Estimates, from a fitted model

# ML-estimated thermal conductivity [W/mK]; ML-estimated melting point [K]
Ge$_{0.9}$Si$_{0.1}$C, 126, 1824
K$_{2}$IrO$_{3}$, 2.55, 1196
TiCO$_{3}$, 6.2, 1085
Ga$_{1.2}$Sb$_{0.8}$Se$_{0.003}$, 6.1, 717
Ca$_{2}$LuSbO$_{6}$, 3.26, 2445
Ga2Rh, 21.9, 1217
Cd$_{0.96}$Zn$_{0.04}$Te, 3.36, 1283
NaBeS, 7.6, 1273
Al$_{2}$AgF$_{7}$, 2.70, 975
GdAl0.9Si1.1 (I41/amd), 9.1, 1745
BeSiAs$_{2}$, 63, 1697
MgBeSi$_{2}$P$_{4}$, 20.6, 1741
intermetallic ErFe2In, 7.9, 1457
Mg$_{2}$Si$_{0.5}$Ge$_{0.5}$, 4.09, 1338
LaBiOs, 1.69, 1775
Tl$_{3}$Pd$_{3}$Sb$_{4}$, 11.4, 799
LaSeBr, 1.01, 1474
cubic ScNiAs (No. 216), 7.0, 1736
Sb$_{0.92}$N$_{0.08}$, 3.28, 729
CuBiSeCl$_{2}$, 0.82, 796
BiAgSe$_{1.4}$S$_{0.6}$, 0.338, 1005
Rb3Sb2Br5.41I3.59, 0.321, 830
lanthanum gallium garnet (La$_{3}$Ga$_{5}$O$_{12}$), 4.62, 1933
Y$_{1.98}$Ni$_{0.02}$O$_{3}$, 10.3, 2658